According to ML-r2SCAN and r2SCAN+rVV10, Li11RbS16Sb3Ta (P1, no. 1) has an electronic permittivity of 4.05.